At the ML-r2SCAN meta-GGA level, Au3 Co5 in Cmmm shows a shear modulus of 53 GPa.
At the ML-r²SCAN with HSE06 band edges level, Sb incorporated on the Ge sublattice (Sb(Ge)) in Ba₂GeH₁₀C₁₄ in Pnma (remark: further charges may be stable) shows a transition level above valence band (+1/0) of 2.18 eV.
At the ML-r2SCAN meta-GGA level, Ir1 Os1 P7 Si1 in P2₁ (temperature: 300) shows a mean lattice thermal conductivity with one isotope of each element at 300 K by the Boltzmann equation in r2SCAN of 28.3 W/(m K).
At the ML-r²SCAN+rVV10 level, Pnma Cr3C2(100) on Fm-3m RbF(100) (remark: this method failed a lab check) shows a work of separation of 0.66 J/m².
At the ML-r²SCAN, quasi-harmonic to first order level, K4 O2 Se1 Zn1 in P1̄ shows a mean linear thermal expansion at 300 K by r2SCAN of 25.9 10⁻⁶/K.
At the ML-r²SCAN with HSE06 band edges level, La on Bi's site in LaBi3O6 in C2/c (in the growth that favours it most) (remark: further charges may be stable) shows a formation energy with Fermi level in mid gap of 0.33 eV.
At the ML-r²SCAN+rVV10 level, amorphous silicon boron oxynitride (Si₀.₈₂B₀.₁₈O₁.₁₆₃N₀.₄₉₈) (remark: a learned potential made the glass) shows a Young's modulus of 100 GPa.
At the ML-r²SCAN+rVV10 level, AlTe (2L) (remark: this method failed a lab check) shows a work of separation of 0.215 J/m².
At the ML-r2SCAN meta-GGA level, a (211)-oriented surface of O3 Sr1 V1 in Pm3̄m shows a work function of 3.93 eV.
At the ML-HSE06 hybrid DFT level, Cl incorporated on the S sublattice (Cl(S)) in chalcopyrite CuBS₂ (remark: further charges may be stable) shows a transition level above valence band (+1/0) of 1.86 eV.
At the ML-RPBE level, the (100) surface of NiAg6Y17 in Immm shows an adsorption energy of H by RPBE of -0.98 eV.
According to ML-RPBE, a (0001)-oriented surface of Bi3 Cu1 Hf5 in P6₃/mcm has an adsorption energy of N by RPBE of -2.56 eV.
At the ML-r2SCAN meta-GGA level, Ca2 Pt5 Si2 in P4/mmm shows a plasma frequency of 3.80 eV.
According to ML-r²SCAN+rVV10 with HSE06 band edges, a film of BeO(112̄0) on CuBSe₂(101) has a valence offset (film less substrate) of -4.17 eV.
According to ML-HSE06 hybrid DFT, a-Al₀.₅₈Mg₀.₃Si₀.₁₂Ox (remark: a learned potential made the glass) has an estimated gap with tail states of 5.04 eV.
At the ML-r2SCAN meta-GGA level, B2 In1 Ru5 Sc2 in P4/mbm shows a formation energy of -0.50 eV/atom.
According to ML-r2SCAN meta-GGA, a (210)-oriented surface of Ga2 N1 Th3 in P4₁32 has a work function of 3.09 eV.
According to ML-r²SCAN+rVV10 with HSE06 band edges, C2/m CuNbO3(110) on P63/mmc MoTe2(0001) has a valence offset (film less substrate) of -1.27 eV.
At the ML-r2SCAN meta-GGA level, Ac2 Al3 Si1 in Pmm2 shows an estimated band gap of 0.00 eV.
At the ML-r²SCAN+rVV10 with HSE06 band edges level, a film of MgAl₂Se₄(0001) on CaO₂(001) shows a valence offset (film less substrate) of 1.10 eV.
According to ML-r2SCAN meta-GGA, a (112̄3)-oriented surface of La3 Mg1 Sb5 in P6₃/mcm has a work function of 3.88 eV.
According to ML-r²SCAN+U+rVV10, a (101̄)-oriented surface of F7 K1 Mo2 O2 in C2/c (from the bulk band edges) has an ionization energy of 7.14 eV.
According to ML-r2SCAN meta-GGA, the (10-10) surface of K2Nb6P3S6 in P-62m has a work function of 3.88 eV.
According to ML-r²SCAN+rVV10 with HSE06 band edges, Pt incorporated on the Al sublattice (Pt(Al)) in ordered In₀.₈₇₅Al₀.₁₂₅As in C2/c (growth conditions giving the lowest defect formation energy) (remark: further charges may be stable) has a formation energy with Fermi level in mid gap of 2.65 eV.